Machine-learning estimates, not calculations

According to surrogate HSE06 hybrid DFT, a Re–Sc defect pair (ReC–ScSi) in 4H-silicon carbide has a binding energy of the complex (Re(C)^{+3} + Sc(Si)^{-1} → (Re(C)–Sc(Si))^{+2}, positive if bound) of 2.2 eV.
At the estimated HSE06 hybrid DFT level, Zn on Al's site next to interstitial vanadium (V, which isn't a vacancy) in alpha-Al2O3 (R-3c) (remark: shallow levels aren't counted) shows a (0/-1) level relative to the valence band maximum of 6.64 eV.
According to ML-estimated HSE06 hybrid DFT, a La–Co defect pair (La(Hf)–Co(i)) in ferroelectric orthorhombic hafnia has a binding energy of the complex (Fermi level at the host's own trapped hole's level, positive if bound) of 0.1 eV.